Ti0.46La0.29Hf0.25 glass
functional: ML-r2SCAN
remark: a learned potential made the glass
formation energy: 0.2 eV/atom